Machine-learning estimates, not calculations

Q: What does estimated r²SCAN+rVV10 give for Immm V3B4(001) on Pnnm PtGe2(110)?
A: The work of separation is 3.6 J/m².

Q: What does estimated r²SCAN+rVV10 give for P-43m Cu3TaS4(100) on P43212 SiO2(001)?
A: The work of separation is 1.4 J/m².